Mn3BeS4 (space group I-42m, No. 121), Ni_{Mn}, growth conditions most conducive to defect formation; ML-r2SCAN with HSE06 band edges (remark: further charges may be stable); defect formation energy at mid-gap 0.5 eV
Sr3BiN (space group Pm-3m, No. 221), N_{Bi}, growth conditions most conducive to defect formation; ML-r2SCAN+rVV10 with HSE06 band edges (remark: further charges may be stable); defect formation energy at mid-gap 2.3 eV
Sr6CaHf(BO3)6 (space group R-3, No. 148), H_{i}, growth conditions most conducive to defect formation; ML-r2SCAN with HSE06 band edges (remark: further charges may be stable); defect formation energy at mid-gap 1.5 eV
Lu2MoO6 (space group I4_1/acd, No. 142), V_{O}, growth conditions most conducive to defect formation; ML-r2SCAN with HSE06 band edges (remark: further charges may be stable); defect formation energy at mid-gap -0.2 eV
gallium(III) antimonide (space group F-43m, No. 216), C_{Sb}, growth conditions most conducive to defect formation; ML-r2SCAN+rVV10 with HSE06 band edges (remark: further charges may be stable); defect formation energy at mid-gap 2.0 eV
lutetium orthoniobate (space group P2/c, No. 13), Ca_{Lu}, growth conditions most conducive to defect formation; ML-r2SCAN with HSE06 band edges (remark: further charges may be stable); defect formation energy at mid-gap 0.3 eV
Tl3BTe3 (space group P2_1/m, No. 11), Tl_{Te}, growth conditions most conducive to defect formation; ML-r2SCAN+rVV10 with HSE06 band edges (remark: further charges may be stable); defect formation energy at mid-gap 2.0 eV
magnesium thioindate (space group Fd-3m, No. 227), In_{Mg}, growth conditions most conducive to defect formation; ML-r2SCAN with HSE06 band edges (remark: further charges may be stable); defect formation energy at mid-gap -0.7 eV
Sc2GeSe4 (space group Fd-3m, No. 227), Cr_{Ge}, growth conditions most conducive to defect formation; ML-r2SCAN+rVV10 with HSE06 band edges (remark: further charges may be stable); defect formation energy at mid-gap 0.5 eV
tetraboron carbide (space group Cm, No. 8), vanadium interstitial; an ML model of the study of a defect (r2SCAN, against HSE06's band edges) (remark: further charges may be stable); defect formation energy at mid-gap under the most favorable growth conditions 5.2 eV
molybdenum dinitride (space group P-6m2, No. 187), S_{N}; an ML model of the study of a defect (r2SCAN, against HSE06's band edges) (remark: further charges may be stable); defect formation energy at mid-gap under the most favorable growth conditions 3.5 eV
AcTaO4 (space group Pca2_1, No. 29), Li_{i}; an ML model of the study of a defect (r2SCAN, against HSE06's band edges) (remark: further charges may be stable); defect formation energy at mid-gap under the most favorable growth conditions -1.0 eV
ZnMoTeO6 (space group P21212), Y on Zn's site, in the growth that favours it most; ML-r2SCAN+rVV10 with HSE06 band edges (remark: further charges may be stable); defect formation energy at mid-gap 0.3 eV
GaBO3 (space group R-3c), interstitial H; an ML model of the study of a defect (r2SCAN, against HSE06's band edges) (remark: further charges may be stable); defect formation energy at mid-gap under the most favorable growth conditions 1.5 eV
W4Co5As5 (space group I-4, No. 82), V_{Co}, growth conditions most conducive to defect formation; ML-r2SCAN with HSE06 band edges (remark: further charges may be stable); defect formation energy at mid-gap 1.2 eV
Ga2SbAs (space group I-42d), Sb on As's site, in the growth that favours it most; ML-r2SCAN+rVV10 with HSE06 band edges (remark: further charges may be stable); defect formation energy at mid-gap 0.1 eV